Formula	Space group	Functional	Result
Bi5 La3 O12	P1	ML-r2SCAN meta-GGA	high-frequency relative permittivity 4.8
Ca2 O1 Sb2 Sr2	I4/mmm	ML-HSE06 hybrid DFT	high-frequency relative permittivity 7.3
Ga2 Po1 S4	I4/m	ML-HSE06 hybrid DFT	high-frequency relative permittivity 6.8
C1 Ca1 In1 O4	Pnma	ML-r2SCAN meta-GGA	high-frequency relative permittivity 3.4
LiSbF6·H2O	Imma	ML-HSE06 hybrid DFT	high-frequency relative permittivity 1.9
DyO(AsO3)	P-43m	ML-r²SCANh	high-frequency relative permittivity 3.3
SrCuAs2O7	P21/c	ML-HSE06 hybrid DFT	high-frequency relative permittivity 3.1
Ac3 Ag1 Se7 Si1	P6_3	ML-PBEsol+U, on the structure from r²SCAN+rVV10	high-frequency relative permittivity 7.5
La7 O48 Rb24 Re1 Sb16	Cm	ML-HSE06 hybrid DFT	high-frequency relative permittivity 3.4
Na8TaNb7O24	Cm	ML-r2SCAN meta-GGA	high-frequency relative permittivity 4.6
Al1 Co1 O3	C2/m	ML-r2SCAN meta-GGA	ion-clamped dielectric constant (r²SCAN) 5.1
Ca1 O6 Ta2	R3	ML-r²SCANh	high-frequency relative permittivity 4.4
Ca1 Ga1 Ho1 Te4	I222	ML-r2SCAN meta-GGA	ion-clamped dielectric constant (r²SCAN) 9
Ge3 Mg2 O8	C2/m	ML-r2SCAN meta-GGA	ion-clamped dielectric constant (r²SCAN) 3.3
KFeO2	Pna21	ML-r2SCAN meta-GGA	high-frequency relative permittivity 3.6
Cd1 Fr1 P1	P6_3/mmc	ML-r2SCAN meta-GGA	ion-clamped dielectric constant (r²SCAN) 9
La2O2(CN2)	Cmce	ML-r2SCAN meta-GGA	ion-clamped dielectric constant (r²SCAN) 4.1
Al1 Rb1 S2	R-3c	ML-HSE06 hybrid DFT	high-frequency relative permittivity 3.5
Cu1 Nb2 O6	P222	ML-HSE06 hybrid DFT	high-frequency relative permittivity 5.1
CoCrF6	R-3	ML-r²SCAN+U and HSE06	high-frequency relative permittivity 2.9
CsReF8	P4/nmm	ML-HSE06 hybrid DFT	high-frequency relative permittivity 2.3
In2 Mo3 O12	Pbcn	ML-HSE06 hybrid DFT	high-frequency relative permittivity 2.9
C16H11N4O3Re	P-1	ML-r²SCAN and r²SCAN+rVV10	high-frequency relative permittivity 3.4
Ga2 O6 Ti1 Zn1	I2_12_12_1	ML-r2SCAN meta-GGA	high-frequency relative permittivity 4.5